{"compound": "LaIrB", "space_group": "Cmcm", "method": "ML-DFT-r2SCAN", "predicted band gap [eV]": 0.0}